Values estimated by a neural network for known or invented materials

With ML-r²SCAN, we obtain for Co8Ir6Rh5 in C2/m a G of 133 GPa.